Estimated by a model fitted to DFT

## Mo(100) on a Sn(110) substrate
surrogate r2SCAN+rVV10 results
ideal work of separation: 3.79 J m⁻²

## Pmmn Ag3Sn(100) on Pm-3m CuAu3(110)
surrogate r2SCAN+rVV10 results
ideal work of separation: 2.1 J m⁻²

## Fe(100) on an AuZn(110) substrate
surrogate r2SCAN+rVV10 results
ideal work of separation: 3.05 J m⁻²

## Pmmn Cu3Ge(100) on Pnma BaSi2O5(100)
surrogate r2SCAN+rVV10 results
remark: this method failed a lab check: work of separation
ideal work of separation: 0.31 J m⁻²

## FeNi(100) on a tetragonal BaTiO₃(110) substrate
surrogate r2SCAN+rVV10 results
remark: this method failed a lab check: work of separation
ideal work of separation: 1.53 J m⁻²

## R-3 BaSnF6(10-10) on Fm-3m KI(100)
surrogate r2SCAN+rVV10 results
ideal work of separation: 0.29 J m⁻²

## MgTiO₃(01-12) on a NdAlO₃(10-14) substrate
surrogate r2SCAN+rVV10 results
ideal work of separation: 1.63 J m⁻²

## CoAl(110)–B-terminated ZrB₂(0001) interface
surrogate r2SCAN+rVV10 results
remark: this method has passed no lab check, and failed one on pairs that react
ideal work of separation: 4.73 J m⁻²

## RbLaO₂(10-14) on a TiS₃(001) substrate
surrogate r2SCAN+rVV10 results
ideal work of separation: 0.55 J m⁻²

## TiSe₂(0001) on a CrO₂(101) substrate
surrogate r2SCAN+rVV10 results
ideal work of separation: 0.62 J m⁻²

## P63mc ZnO(10-10) on P63/mmc InGaO3(10-12)
surrogate r2SCAN+rVV10 results
ideal work of separation: 1.23 J m⁻²

## Co₂FeAl(100) on a LaOCl(001) substrate
surrogate r2SCAN+rVV10 results
remark: this method failed a lab check: work of separation
ideal work of separation: 0.92 J m⁻²

## hexagonal MoS₂(0001) on a Cs₂PbCl₆(111) substrate
surrogate r2SCAN+rVV10 results
ideal work of separation: 0.22 J m⁻²

## F-43m InP(110) on Pm-3m CsPbF3(110)
surrogate r2SCAN+rVV10 results
ideal work of separation: 0.51 J m⁻²

## Cmc21 BaZnF4(010) on Fm-3m RbH(110)
surrogate r2SCAN+rVV10 results
ideal work of separation: 0.78 J m⁻²

## Au(001) on Mo-ended Mo2B(001) (CuAl2 structure)
surrogate r2SCAN+rVV10 results
remark: this method has passed no lab check, and failed one on pairs that react
ideal work of separation: 3.8 J m⁻²

## CuInTe₂(001) on a SrCuAs(10-10) substrate
surrogate r2SCAN+rVV10 results
ideal work of separation: 1.21 J m⁻²

## NbB₂(10-11) on a cubic HfO₂(110) substrate
surrogate r2SCAN+rVV10 results
remark: this method failed a lab check: work of separation
ideal work of separation: 1.55 J m⁻²

## hexagonal MoS₂(0001) on a SrMg₂Sb₂(0001) substrate
surrogate r2SCAN+rVV10 results
ideal work of separation: 0.4 J m⁻²

## TmMg(100) on a ScB₂(0001) substrate
surrogate r2SCAN+rVV10 results
ideal work of separation: 4.43 J m⁻²

## ZrS(001) on a LaBO₃(101) substrate
surrogate r2SCAN+rVV10 results
remark: this method failed a lab check: work of separation
ideal work of separation: 0.62 J m⁻²

## YMg(100) on a ScTe(10-11) substrate
surrogate r2SCAN+rVV10 results
ideal work of separation: 1.64 J m⁻²

## Hf₅Te₄(110) on a Ta(110) substrate
surrogate r2SCAN+rVV10 results
ideal work of separation: 2.42 J m⁻²

## Fm-3m LiCl(100) on C2/c Ba2ZnO3(001)
surrogate r2SCAN+rVV10 results
ideal work of separation: 0.64 J m⁻²